Estimates, from a fitted model

# ML-estimated formation enthalpy per atom [eV per atom]; ML-estimated shear modulus μ [GPa]; ML-estimated thermal conductivity [W/(m K)]; ML-estimated compression modulus [GPa]; ML-estimated Debye temperature [K]
SmO2 is -3.27, 67, 4.98, 170, 418
Au4 Ge1 is 0.03, 19.9, 28.5, 130, 141
O4 Y3 is -3.91, 65, 11.4, 150, 477
Mn3 N1 O1 is -0.93, 82, 10.2, 130, 480
Cl12 Cu2 Ge1 O7 W3 is -1.33, 10.1, 1.25, 20, 181
C1 Gd1 Na1 O6 Pb2 is -2.02, 27.4, 1.01, 63, 262
Br3 Ce3 Mo2 O11 Sr2 is -2.93, 32.3, 1.87, 66, 290
B4 S9 Sr3 is -1.28, 17.8, 1.73, 36, 288